Q: What does ML-r²SCAN give for NaTb(SeO4)2 [P-1]?
A: The hole effective mass is 6.0 m0.

Q: What does ML-r2SCAN+rVV10 with HSE06 band edges give for Cd(0001) deposited on NaTaO3(120)?
A: The electron barrier height is -0.10 eV.

Task: estimate the ML-HSE06 with spin–orbit coupling result for the Ga0.875In0.125P/GaP0.375As0.625 heterojunction, coherently strained to (001)-oriented GaAs (remark: this method failed a lab check).
Answer: valence band discontinuity ΔE_v (positive if higher in In0.125Ga0.875P) -0.22 eV

Task: estimate the ML-r2SCAN+rVV10 result for the (131) SrBi2 surface [Cmcm].
Answer: work function Φ 3.63 eV

Task: estimate the ML-r2SCAN+rVV10 with HSE06 band edges result for Fm-3m K2S(110) on Pnnm FeSe2(001).
Answer: valence band discontinuity ΔE_v (positive if higher in K2S) -1.34 eV

Task: estimate the ML-r2SCAN+rVV10 with HSE06 band edges result for trirutile-type MgTa2O6(100) on hexagonal MoSe2(0001).
Answer: valence band discontinuity ΔE_v (positive if higher in MgTa2O6) -3.36 eV

Task: estimate the ML-RPBE result for the (11-1) NiIrSe4 surface [P2/m].
Answer: surface energy γ 0.25 J m⁻²

Q: What does ML-GGA-PBEsol give for the (100) MgZn4Ru surface [F-43m]?
A: The work function Φ is 4.06 eV.

Task: estimate the ML-r²SCAN result for Bi2BeTa2O9 [Cc].
Answer: hole effective mass 3.6 m0

Q: What does ML-r²SCAN give for the (011) Ta3Fe4Ge2Si2 surface [Immm]?
A: The surface energy γ is 2.18 J m⁻².

Q: What does ML-r²SCAN give for a dilute Zn solute in Pt [Fm-3m]?
A: The solution enthalpy referenced to the pure solute element is -1.56 eV.

Q: What does ML-r2SCAN with HSE06 band edges give for a W2B/Si(001) Schottky contact, with W segregated at the interface (remark: this method failed a lab check)?
A: The electron barrier height is 0.52 eV.

Task: estimate the ML-r²SCAN result for ScCo5 [C2/m].
Answer: predicted E_gap 0.00 eV

Q: What does ML-r2SCAN+rVV10 give for trigonal SiO2(10-10) grown on cubic BeSe(110) (remark: this method failed a lab check)?
A: The work of separation (WoS) is 2.09 J m⁻².

Task: estimate the ML-r2SCAN with HSE06 band edges result for VP on ZnO(000-1) (remark: this method failed a lab check).
Answer: electron barrier height -0.15 eV

Q: What does ML-r²SCAN give for Ti2Ga2Mo3W3N10 [I4/mmm]?
A: The formation energy per atom is -0.71 eV per atom.